Crystal, Method, Ev(CdSe) - Ev(La2O3) [eV]
cubic CdSe(110)/cubic La2O3(110) heterointerface, ML-r²SCAN+rVV10 with HSE06 band edges, 0.97